# Surrogate-model predictions

[an ML model of a learned potential] amorphous Sb0.17Te0.25Se0.58: density = 5.12 g/cc
[ML-r²SCAN with HSE06 band edges] MnSi on InP(110) (remark: this method failed a lab check): n-type barrier height = 0.21 eV
[ML-r²SCAN+rVV10] diamond-type C (111)–Pt (111) interface (remark: this method failed a lab check): work of separation (WoS) = 2.08 J/m^2
[ML-r²SCAN] rhombohedral La3Pt8Zn [R3m]: predicted band gap = 0.00 eV
[ML-DD-RSH-CAM] cubic Ag3LiSe2 [I4132], H_i (remark: further charges may be stable): transition level ε(1+/0) measured from the VBM = 1.15 eV
[ML-r²SCAN] monoclinic KLiS3Ti [C2/c]: K0 = 32.5 GPa
[ML-r²SCAN with HSE06 band edges] trigonal Mg2N2Sr [P-3m1], O_N (remark: further charges may be stable): transition level ε(1+/0) measured from the VBM = 2.95 eV
[ML-r²SCAN+rVV10] PbSnSe2 [P21/c]: hole effective mass = 0.39 mₑ
[ML-r²SCAN] amorphous BZrAlCaOxNy (B:Zr:Al:Ca = 73:14:8:5, O:N = 72:28) (remark: a learned potential made the glass): DC dielectric constant = 7.20
[ML-r²SCAN+rVV10] cubic MgPd2 [Fd-3m], (211)-oriented surface: work function Φ = 4.37 eV
[ML-r²SCAN+rVV10] amorphous Ge23As32S21Se24 (remark: a learned potential made the glass): energy of formation ΔEf = -0.10 eV per atom
[ML-r²SCAN] trigonal Cd2MnP2 [P-3m1]: formation energy from the elements = -0.25 eV per atom
[ML-r²SCAN] orthorhombic BeGaH5 [I212121], (102)-oriented surface: surface energy γ = 0.23 J/m^2
[ML-r²SCAN] tetragonal CaTiO3 (calcium titanium trioxide) [I4/mmm]: direction-averaged coefficient of linear thermal expansion (CLTE) at room temperature = 11.4 ppm/°C
[ML-r²SCAN] tetragonal BeHg3S4 [I-42m]: average lattice thermal conductivity κL at room temperature without isotope scattering (Boltzmann transport equation, r2SCAN) = 0.62 W/mK
[ML-r²SCAN+rVV10 with HSE06 band edges] MgTiO3 (0001)–NiAl (110) interface: n-type barrier height = 1.34 eV
[ML-r²SCAN] orthorhombic Cu2Ga3SnTi4 [Pca21]: shear modulus μ = 69 GPa
[ML-HSE] ErCdAsO [P4/nmm], (001) surface, from the bulk band edges (remark: 4f levels left out): ionisation energy = 4.67 eV
[ML-r²SCAN+rVV10 with HSE06 band edges] SiO2 (001) [P43212] on rhombohedral Bi2GeTe4 (0001): Ev(SiO2) - Ev(Bi2GeTe4) = -3.58 eV
[ML-r²SCAN] amorphous S49P19Se32 (remark: a learned potential made the glass): DC dielectric constant = 6.80
[ML-r²SCAN+rVV10] bilayer of RuNI (remark: this method failed a lab check): interlayer separation energy = 0.310 J/m^2
[ML-r²SCAN] amorphous Si0.11C0.3O0.09H0.5 (density 1.895 g/cm³) (remark: a learned potential made the glass): DC dielectric constant = 4.30
[ML-HSE] cubic Lu2MgO4 [Fd-3m]: predicted band gap = 5.31 eV
[ML-r²SCAN+rVV10] Ba3YAs3 [P-3]: predicted band gap = 0.81 eV